Approximate values from a learned model

We ran ML-HSE06 with spin–orbit coupling on the In₀.₃₁₂₅Ga₀.₆₈₇₅As₀.₁₈₇₅Sb₀.₈₁₂₅–In₀.₈₁₂₅Al₀.₁₈₇₅As heterointerface on a (110) AlAs₀.₅Sb₀.₅ substrate (remark: this method failed a lab check) and found that its valence band offset Ev(In₀.₃₁₂₅Ga₀.₆₈₇₅As₀.₁₈₇₅Sb₀.₈₁₂₅) − Ev(In₀.₈₁₂₅Al₀.₁₈₇₅As) is 0.85 eV. We ran ML-HSE06 with spin–orbit coupling on Al0.6875Ga0.3125As/In0.25Al0.75As on AlAs(001) (remark: this method failed a lab check) and found that its valence band offset Ev(Al₀.₆₈₇₅Ga₀.₃₁₂₅As) − Ev(In₀.₂₅Al₀.₇₅As) is -0.06 eV. We ran ML-HSE06 with spin–orbit coupling on InAs/In0.875Al0.125As0.625P0.375 on MgS0.1875Se0.8125(001) (remark: this method failed a lab check) and found that its valence band offset Ev(InAs) − Ev(In₀.₈₇₅Al₀.₁₂₅As₀.₆₂₅P₀.₃₇₅) is 0.31 eV. We ran ML-HSE06 with spin–orbit coupling on the zinc telluride–ZnSe₀.₃₁₂₅Te₀.₆₈₇₅ heterointerface on a (001) InP substrate (remark: this method failed a lab check) and found that its valence band offset Ev(ZnTe) − Ev(ZnSe₀.₃₁₂₅Te₀.₆₈₇₅) is 0.28 eV. We ran ML-HSE06 with spin–orbit coupling on the In₀.₃₁₂₅Al₀.₆₂₅Ga₀.₀₆₂₅As₀.₆₂₅P₀.₃₇₅–In₀.₅Al₀.₅As heterointerface on a (001) AlAs₀.₅P₀.₅ substrate (remark: this method failed a lab check) and found that its valence band offset Ev(In₀.₃₁₂₅Al₀.₆₂₅Ga₀.₀₆₂₅As₀.₆₂₅P₀.₃₇₅) − Ev(In₀.₅Al₀.₅As) is -0.32 eV. We ran ML-HSE06 with spin–orbit coupling on In0.5Ga0.5As0.9375Sb0.0625/InAs0.3125P0.6875 on In0.875Ga0.125As(001) (remark: this method failed a lab check) and found that its valence band offset Ev(In₀.₅Ga₀.₅As₀.₉₃₇₅Sb₀.₀₆₂₅) − Ev(InAs₀.₃₁₂₅P₀.₆₈₇₅) is 0.36 eV. We ran ML-HSE06 with spin–orbit coupling on the aluminum antimonide–In₀.₄₃₇₅Al₀.₅₆₂₅Sb heterointerface on a (110) GaSb substrate (remark: this method failed a lab check) and found that its valence band offset Ev(AlSb) − Ev(In₀.₄₃₇₅Al₀.₅₆₂₅Sb) is -0.34 eV. We ran ML-HSE06 with spin–orbit coupling on the Si₀.₄₆₈₇₅Ge₀.₅₃₁₂₅–germanium heterointerface on a (001) InP substrate (remark: this method failed a lab check) and found that its valence band offset Ev(Si₀.₄₆₈₇₅Ge₀.₅₃₁₂₅) − Ev(Ge) is -0.25 eV.